{"compound": "B6CaHfO18Sr6", "space_group": "R-3, rhombohedral", "system": "iron at the boron position", "method": "ML-r²SCAN with HSE06 band edges", "remark": "further charges may be stable", "transition level above valence band (0/-1) [eV]": 3.83}
{"compound": "Ga4O7Sr", "space_group": "C2/c, monoclinic", "system": "gallium vacancy defect", "method": "ML-r²SCAN with HSE06 band edges", "remark": "further charges may be stable", "transition level above valence band (0/-1) [eV]": 1.75}
{"compound": "CrSi2N4", "space_group": "R3m", "system": "interstitial N", "method": "ML-HSE06", "remark": "further charges may be stable", "transition level above valence band (0/-1) [eV]": 1.55}
{"compound": "Ga2Te3", "space_group": "Cc", "system": "Ga on Te's site", "method": "ML-HSE06", "remark": "further charges may be stable", "transition level above valence band (0/-1) [eV]": 0.82}
{"compound": "CaGeO5Zr", "space_group": "P-1, triclinic", "system": "nitrogen at the oxygen position", "method": "ML-HSE06", "remark": "further charges may be stable", "transition level above valence band (0/-1) [eV]": 2.29}
{"compound": "CdCu2S2Se2Sn", "space_group": "C2, monoclinic", "system": "nitrogen at the selenium position", "method": "ML-DD-RSH-CAM", "remark": "further charges may be stable", "transition level above valence band (0/-1) [eV]": 0.79}
{"compound": "CaMoO4", "space_group": "I41/a, tetragonal", "system": "iron at the molybdenum position", "method": "ML-r²SCAN with HSE06 band edges", "remark": "further charges may be stable", "transition level above valence band (0/-1) [eV]": 2.05}
{"compound": "Co2GeMgTe4", "space_group": "I-42m, tetragonal", "system": "cobalt vacancy defect", "method": "ML-DD-RSH-CAM", "remark": "further charges may be stable", "transition level above valence band (0/-1) [eV]": 0.42}
{"compound": "tetragonal CaO4W", "system": "hydrogen interstitial defect", "method": "ML-HSE06", "remark": "further charges may be stable", "transition level above valence band (0/-1) [eV]": 4.70}
{"compound": "Al2GaSb3", "space_group": "Cc, monoclinic", "system": "erbium at the gallium position", "method": "ML-r²SCAN+rVV10 with HSE06 band edges", "remark": "further charges may be stable; 4f levels left out", "transition level above valence band (0/-1) [eV]": 1.56}
{"compound": "Ba4GaP3SiZn", "space_group": "R3, rhombohedral", "system": "magnesium at the gallium position", "method": "ML-HSE06", "remark": "further charges may be stable", "transition level above valence band (0/-1) [eV]": 0.11}
{"compound": "Cu2SiS3", "space_group": "Cc", "system": "P on Si's site", "method": "ML-r²SCAN with HSE06 band edges", "remark": "further charges may be stable", "transition level above valence band (0/-1) [eV]": 1.08}